Estimates, from a fitted model

Columns: ML-estimated band gap [eV]; ML-estimated hardness [GPa]; ML-estimated fusion temperature [K]
MgC$_{0.95}$P$_{0.05}$O$_3$ | 6.44 4.25 1302
BiPb$_6$BrO$_7$ | 2.45 1.96 1073
TiSe$_{1.96}$S$_{0.04}$ | 0.08 1.35 1406
lithium niobium tantalum oxide LiNb$_{0.77}$Ta$_{0.23}$O$_3$ | 3.88 7.1 1509
copper zinc chloride Cu$_{0.94}$Zn$_{0.06}$Cl | 3.11 0.83 705
Mn2.49Ge0.51O4 | 3.20 7.8 1681
CaCl11Cu3K3 | 2.18 1.03 680
LaTlHgSe3 | 1.78 1.15 1062
Cu$_8$Si$_{0.9}$Sn$_{0.1}$Se$_6$ | 1.29 2.20 1213
KTi₂AlO₆ | 3.62 9.5 1666
K$_4$Yb$_4$Ti$_6$ZnO$_{21}$ | 3.45 8.0 1829
Y$_{0.75}$Sc$_{0.25}$CuSr$_{0.01}$O$_2$ | 3.64 5.4 1969
In$_3$Li$_{12}$NdP$_6$Sb$_2$ | 1.20 4.07 1286
Pr$_{2.4}$Ce$_{0.6}$CrMoO$_9$ | 1.80 8.4 1915
KCdAg$_5$GeSe$_6$ | 1.22 1.20 1028
Sm$_3$Ti$_2$Cr$_3$Cd$_2$O$_{15}$ | 2.21 10.3 1987
SbGa3SeCl10 | 3.56 0.98 493
lanthanum neodymium vanadium oxide La$_{0.75}$Nd$_{0.25}$VO$_4$ | 3.41 5.3 1802
KSb$_{0.1}$Fe$_2$Bi$_{0.9}$O$_5$ | 1.82 4.71 1364
barium europium gallium oxide Ba$_{0.99}$Eu$_{0.01}$Ga$_4$O$_7$ | 4.63 7.5 1881
SmEuTe3Cu | 1.13 1.68 1384
magnesium scandium praseodymium selenide MgSc$_{1.75}$Pr$_{0.25}$Se$_4$ | 2.17 2.87 1685
sodium calcium arsenide NaCaAs | 1.45 2.86 1462
Gd2Mn(SeS)2 | 1.94 2.60 1717
Y$_2$PbS$_2$I$_4$ | 2.28 1.11 1171
C$_8$H$_5$BrN$_4$ | 2.92 1.89 540
cadmium gallium oxide Cd$_{0.88}$Ga$_{0.12}$O | 2.56 4.61 1534
PrLiAsO | 1.52 4.92 1685
Cr$_2$Se$_3$O$_{12}$ | 2.85 6.4 1115
Si4.5C4.5H6O2 | 4.97 5.3 850
calcium aluminum bismuth telluride CaAlBiTe | 0.95 2.06 1247
NaLa$_{0.1}$Eu$_{0.9}$Mo$_2$O$_8$ | 3.45 4.96 1406